Machine-learning estimates, not calculations

With estimated HSE06, we obtain for Au atom at an interstitial site with charge +3 in fluorite CaF2 a migration barrier of 2.26 eV.

With ML-predicted HSE06, we obtain for a nearest-neighbor pair of Cl substituting for O and a Be_Sc substitution in bixbyite Sc2O3 (remark: shallow levels aren't counted) a 0/-1 level relative to the VBM of 5.51 eV.

Calculations on O on Ga's site next to Sn on Ga's site in beta-Ga2O3 in C2/m with estimated HSE06 (remark: shallow levels aren't counted) yield a position of the +2/+1 level above the VBM of 2.13 eV.

With estimated HSE06, we obtain for the Ni_Si-Pd_Si complex in silicon (remark: shallow levels aren't counted) a 0/-1 level, VBM-referenced of 0.83 eV.

With ML-estimated r2SCAN, we obtain for the Se_O-V_O pair in the +2 charge state in HfO2 (monoclinic) an activation energy for migration of 2.75 eV.

Calculations on P on the Ge sublattice paired with S at a site normally held by Ge at nearest-neighbour distance in alpha-Ge with ML-HSE06 yield a fixed-charge binding energy (q = -1) of 0.94 eV.

With ML-estimated HSE06, we obtain for the P_Si-Sc_C complex in 4H-SiC (remark: shallow levels aren't counted) a ε(+2/+1) − E_V of 0.63 eV.

With surrogate HSE06, we obtain for the K_i defect next to Al occupying one Ga site in zinc-blende GaP in F-43m a binding energy when E_F lies at the valence band's top of 0.05 eV.

Calculations on a Hf_Si substitution paired with strontium substituting for silicon in α-quartz SiO2 in P3221 with ML-predicted HSE06 yield a binding energy (positive if they attract) (Hf_Si(0) + Sr_Si(-1) → Hf_Si–Sr_Si(-1)) of 0.55 eV.

With ML-estimated HSE06, we obtain for a nearest-neighbor pair of a Mn interstitial and Hf substituting for Al in rhombohedral LaAlO3 in R-3c (remark: shallow levels aren't counted) a transition level above valence band (+4/+3) of 1.59 eV.

With ML-predicted HSE06, we obtain for As on Si's site next to interstitial H in sinoite (Si2N2O) a pair binding energy at total charge 0 of 2.38 eV.

With ML-HSE06, we obtain for S on N's site next to Ti on Si's site in β-Si3N4 a neutral-state association energy of 2.29 eV.

With surrogate HSE06, we obtain for the C_Zn-Co_i complex in zincite (ZnO) a fixed-charge binding energy for C_Zn(+2) + Co_i(+2) → C_Zn–Co_i(+4) of -0.7 eV.

With surrogate r2SCAN, we obtain for Se(O) diffusing via V(O) with charge 0 in LiTaO3 (rhombohedral) a migration energy of 3.58 eV.

With estimated HSE06, we obtain for Ti replacing a Be atom beside Li substituting for Be in wurtzite BeO a fixed-charge binding energy for Li_Be(-1) + Ti_Be(0) → Li_Be–Ti_Be(-1) of 0.2 eV.

Calculations on strontium at a gallium site beside copper in place of one gallium atom in wurtzite GaN in P63mc with ML-predicted HSE06 yield a binding energy for Cu_Ga(0) + Sr_Ga(0) → Cu_Ga–Sr_Ga(0) of 0.87 eV.

With estimated HSE06, we obtain for a nearest-neighbor pair of substitutional O on the P sublattice and As at an In site in zinc-blende InP (remark: shallow levels aren't counted) a +1/0 level relative to the VBM of 1.19 eV.

Calculations on substitutional In on the Zr site and La at a site normally held by Zr side by side in monoclinic ZrO2 with ML-HSE06 (remark: shallow levels aren't counted) yield a distance of the 0/-2 level below the conduction band of 3.9 eV.

Calculations on the first-neighbour pair formed by Mn on the B sublattice and C substituting for B in hexagonal BN with ML-estimated HSE06 yield an energy gain upon C_B(-1) + Mn_B(-1) → C_B–Mn_B(-2) of 0.8 eV.

With surrogate HSE06, we obtain for Sb on Ga's site next to interstitial H in zinc-blende GaAs in F-43m (remark: shallow levels aren't counted) a transition level above valence band (+3/+1) of 0.01 eV.

With ML-HSE06, we obtain for B on Ge's site next to O on Ge's site in SiGe, ordered as zinc blende (the real alloy is random) (remark: shallow levels aren't counted) a transition level above valence band (+1/0) of 0.52 eV.

Calculations on the first-neighbour pair formed by one Sb atom in place of a host Ge atom and substitutional S on the O site in rutile GeO2 with ML-estimated HSE06 yield a binding energy when E_F lies at the valence band's top of -1.32 eV.

Calculations on N on interstitial sites [-1] in YOF in R-3m (rhombohedral) with estimated HSE06 yield a hopping barrier for long-range diffusion of 1.9 eV.

With ML-predicted HSE06, we obtain for a complex of one H atom in an interstitial position and Se on the N sublattice at nearest-neighbour separation in wurtzite AlN a binding energy for all-neutral constituents of 3.84 eV.

Calculations on substitutional La on the Sn sublattice beside La replacing a Sn atom in rutile SnO2 with ML-predicted HSE06 yield an energy lowering upon pairing, La_Sn(0) + La_Sn(+1) → La_Sn–La_Sn(+1) of 1.16 eV.

Calculations on Be on La's site next to interstitial Fe in hexagonal La2O3 in P-3m1 with surrogate HSE06 yield a binding energy (positive if they attract) (between neutral defects) of 3.57 eV.

Calculations on a complex of a N atom occupying an O site and P in place of one O atom in α-Al2O3 with estimated HSE06 (remark: shallow levels aren't counted) yield a transition level for +4/+2 relative to the VBM of 1.54 eV.

With ML-estimated HSE06, we obtain for Ta at a site normally held by In immediately neighbouring Hf at a site normally held by In in bixbyite In2O3 in Ia-3 an energy lowering upon pairing, Hf_In(+1) + Ta_In(+2) → Hf_In–Ta_In(+3) of -0.58 eV.

With surrogate HSE06, we obtain for S on O's site next to Sc on Ti's site in tetragonal SrTiO3 a pair binding energy at total charge +5 of 0.38 eV.

With estimated HSE06, we obtain for a nearest-neighbor pair of an arsenic atom occupying an oxygen site and silver on the tin site in litharge-type SnO (remark: shallow levels aren't counted) a +1/0 level, VBM-referenced of 0.16 eV.

Calculations on the first-neighbour pair formed by substitutional Sn on the C site and interstitial Co in diamond with ML-predicted HSE06 yield a complex binding energy with E_F at mid-gap of -0.07 eV.

With ML-predicted r2SCAN, we obtain for In_Ti bound to a nearest-neighbour Ti vacancy in TiC (rock-salt) a rate-limiting migration barrier of 4.77 eV.